Estimates, from a fitted model

For each compound: ML-estimated elastic stiffness c_33 [GPa]; ML-estimated modulus of compression [GPa]; ML-estimated atomic volume Ω [Å³]; ML-estimated Debye temperature Θ_D [K]
Er₃Al₂₉Si₄B₁₀: 189 100 14.94 507
P6₃/mmc GeSb: 83 43 25.9 219
I4₁/amd ErNbS₄: 143 76 22.0 277
HgOs₃BrCl₁₂: 31.7 16 25.6 137
Ti0.98Sn0.02B2: 445 250 8.64 1185
Co₂.₄₃Sc₀.₅₇SbO₆: 272 180 10.90 514
KAlCr₂O₅: 236 130 11.79 539
YbHf₂Ir₂: 205 150 19.95 191
K₃SbCl₆: 23.8 14 30.5 174
Sr₂SnSe₄: 73 32 30.1 196
Zr₀.₇₉Ce₀.₂₁O₂: 276 160 12.02 504
Zr₀.₅Sc₀.₅: 107 70 23.9 296
P6₃mc SnC: 274 140 15.84 457
CeNb₂In₂: 159 100 22.8 224
InSbS₄: 42.5 27 23.7 210
I41/amd Sr0.6Zn0.4V2O4: 237 150 11.35 483